crystal  space group  functional  cohesive energy with spin-orbit coupling [eV/atom]
Sr2Ca6ZnSb5As6  R3m  ML-r2SCAN+rVV10  3.61
KSb(PO4)2  P-3  ML-DFT-r2SCAN  4.91
tetragonal RuPd2In3  P4/mmm  ML-DFT-r2SCAN  3.95
CsRbCa6ZrIr  Cm  ML-DFT-r2SCAN  2.67
monoclinic YIO3  P2_1/m  ML-DFT-r2SCAN  4.78
tetragonal Sr2MgCu4Si3  P-4m2  ML-DFT-r2SCAN  3.75
tetragonal BeFe16Co2Pd53  P-4m2  ML-DFT-r2SCAN  4.38
tetragonal NiAg3Au4  I4/mmm  ML-DFT-r2SCAN  3.44
orthorhombic Y2Ag5Al3  Cmc2_1  ML-DFT-r2SCAN  3.66
CaY4Au5  P4/mmm  ML-DFT-r2SCAN  4.54
triclinic ordered YTe0.5Se0.25S0.25  P1  ML-r2SCAN+rVV10  5.28
monoclinic RhCu3Pd  C2/m  ML-DFT-r2SCAN  4.24
rhombohedral Ti3Zn3Mo2W  R-3m  ML-DFT-r2SCAN  4.27
tetragonal Ti2PdLa9  P4/mmm  ML-DFT-r2SCAN  4.08
triclinic SrUO2(SeO3)2  P-1  ML-DFT-r2SCAN  5.03
triclinic InNi18Pd8Au7  P1  ML-DFT-r2SCAN  4.20
Hg3O2F2  I213  ML-DFT-r2SCAN  2.15
monoclinic Ho4Mg15In7Au  C2/m  ML-DFT-r2SCAN  2.56
hexagonal La4SnSbAs2  P-6m2  ML-DFT-r2SCAN  4.84
tetragonal MgAu5Zn8  I-4  ML-DFT-r2SCAN  2.45
orthorhombic Ta6In5W  Immm  ML-DFT-r2SCAN  5.28
rhombohedral La5Y3U8RhAu2  R-3m  ML-DFT-r2SCAN  4.71
triclinic Mg4Ga3Cu2Pd4  P1  ML-DFT-r2SCAN  3.48
tetragonal ordered SrAu2In1.5Al0.5  P4/mmm  ML-DFT-r2SCAN  3.45